TiAl2 in contact with N-terminated diamond(100) by ML-r2SCAN with HSE06 band edges (remark: this method failed a lab check) -> barrier height ΦBn 3.30 eV